Estimates for ideal, clean interfaces

When the orthorhombic CaCl2 (010)/hexagonal WS2 (0001) interface is calculated with ML-estimated r2SCAN+rVV10, the work of separation (WoS) is 0.15 J/m².
We ran ML-estimated r2SCAN+rVV10 on P-6m2 ZrTe(10-11) on I-42m NiSi3P4(102) (remark: this method failed a lab check: work of separation) and found that its work of separation (WoS) is 2.06 J/m².
When Pm-3m Fe4N(110) on R-3m CaCN2(01-12) is calculated with ML-estimated r2SCAN+rVV10 (remark: this method failed a lab check: work of separation), the work of separation (WoS) is 1.49 J/m².
We ran ML-estimated r2SCAN+rVV10 on the half-Heusler YPtSb (110)/orthorhombic CsCuO (110) interface and found that its work of separation (WoS) is 0.41 J/m².
When the cubic LaTe (100)/B2 YbIn (111) interface is calculated with ML-estimated r2SCAN+rVV10, the work of separation (WoS) is 1.18 J/m².
We ran ML-estimated r2SCAN+rVV10 on the tetragonal AgLaOS (001)/cubic Ge (110) interface and found that its work of separation (WoS) is 1.23 J/m².
When P-3m1 Ge2As2Te5(0001) on R3m MoS2(0001) is calculated with ML-estimated r2SCAN+rVV10, the work of separation (WoS) is 0.29 J/m².
When the cubic V3Sb (100)/hexagonal VP (10-10) interface is calculated with ML-estimated r2SCAN+rVV10, the work of separation (WoS) is 3.36 J/m².
When the α-Ga (111)/hexagonal Ti2InN (0001) interface is calculated with ML-estimated r2SCAN+rVV10, the work of separation (WoS) is 3.79 J/m².
When Pm-3m TbHg(100) on Fm-3m BaF2(111) is calculated with ML-estimated r2SCAN+rVV10 (remark: this method failed a lab check: work of separation), the work of separation (WoS) is 0.74 J/m².
When I41/amd Zr9S2(001) on F-43m NdPdBi(100) is calculated with ML-estimated r2SCAN+rVV10 (remark: this method failed a lab check: work of separation), the work of separation (WoS) is 2.59 J/m².
We ran ML-estimated r2SCAN+rVV10 on the tetragonal Pd4Se (110)/rock-salt NiO (100) interface (remark: this method failed a lab check: work of separation) and found that its work of separation (WoS) is 1.66 J/m².
We ran ML-estimated r2SCAN+rVV10 on the CuAu-type NbIr (110)/tetragonal FePd (101) interface and found that its work of separation (WoS) is 4.08 J/m².
When the orthorhombic Zr3AlN (001)/TaN (10-10) [P-62m] interface is calculated with ML-estimated r2SCAN+rVV10, the work of separation (WoS) is 4.07 J/m².
We ran ML-estimated r2SCAN+rVV10 on P63/mmc Hf(10-10) on Pmn21 Cu2CdSiS4(010) (remark: this method failed a lab check: work of separation) and found that its work of separation (WoS) is 2.12 J/m².
When the tetragonal Ti5Se4 (100)/orthorhombic Si2N2O (110) interface is calculated with ML-estimated r2SCAN+rVV10 (remark: this method failed a lab check: work of separation), the work of separation (WoS) is 0.85 J/m².
We ran ML-estimated r2SCAN+rVV10 on the CsCl-type HoRh (110)/ε-GaSe (0001) interface (remark: this method failed a lab check: work of separation) and found that its work of separation (WoS) is 1.09 J/m².
We ran ML-estimated r2SCAN+rVV10 on the rhombohedral Ti5Al2C3 (0001)/tetragonal LaOF (101) interface (remark: this method failed a lab check: work of separation) and found that its work of separation (WoS) is 1.58 J/m².
When Fm-3m Pt(111) on I-42d CuAlTe2(110) is calculated with ML-estimated r2SCAN+rVV10 (remark: this method failed a lab check: work of separation), the work of separation (WoS) is 2.18 J/m².
We ran ML-estimated r2SCAN+rVV10 on the rhombohedral B (01-12)/tetragonal RbAlF4 (001) interface and found that its work of separation (WoS) is 0.33 J/m².
When the hexagonal VP (10-10)/hexagonal GaS (0001) interface is calculated with ML-estimated r2SCAN+rVV10 (remark: this method failed a lab check: work of separation), the work of separation (WoS) is 0.24 J/m².
We ran ML-estimated r2SCAN+rVV10 on the orthorhombic ZrGe2 (001)/face-centered cubic Au (110) interface and found that its work of separation (WoS) is 2.17 J/m².
We ran ML-estimated r2SCAN+rVV10 on the cubic LuMg (100)/trigonal GeO2 (01-11) interface (remark: this method failed a lab check: work of separation) and found that its work of separation (WoS) is 4.1 J/m².
When the β-Co (111)/monoclinic Cu6Sn5 (110) interface is calculated with ML-estimated r2SCAN+rVV10, the work of separation (WoS) is 2.69 J/m².
We ran ML-estimated r2SCAN+rVV10 on the monoclinic Pt5Se4 (001)/face-centered cubic Pt (100) interface and found that its work of separation (WoS) is 2.45 J/m².
We ran ML-estimated r2SCAN+rVV10 on the trigonal Ni2In3 (0001)/tetragonal Pd4Se (110) interface and found that its work of separation (WoS) is 3.51 J/m².
We ran ML-estimated r2SCAN+rVV10 on a film of Ca (001) on VSi-terminated A15-type V3Si (001) (remark: this method has passed no lab check, and failed one on pairs that react) and found that its interfacial cleavage energy is 2.29 J/m².
When the orthorhombic V2MoO8 (010)/cubic C (110) interface is calculated with ML-estimated r2SCAN+rVV10, the work of separation (WoS) is 1.73 J/m².
When the cubic HoTl (110)/L12 NbRh3 (111) interface is calculated with ML-estimated r2SCAN+rVV10, the work of separation (WoS) is 3.5 J/m².
When P-6m2 MoP(10-10) on P-3m1 Zr5Te6(11-20) is calculated with ML-estimated r2SCAN+rVV10, the work of separation (WoS) is 2 J/m².
When the body-centered cubic V (110)/orthorhombic ScGe2 (010) interface is calculated with ML-estimated r2SCAN+rVV10, the work of separation (WoS) is 4.35 J/m².
We ran ML-estimated r2SCAN+rVV10 on the trigonal Ge2Sb2Te5 (0001)/cubic BaTe (100) interface and found that its work of separation (WoS) is 0.34 J/m².